- Y₂O in Pn3̄m: ML-r2SCAN+rVV10 modulus of elasticity in shear 26.4 GPa
- BaAl₂Ge in P4mm: ML-PBEsol modulus of elasticity in shear 33.3 GPa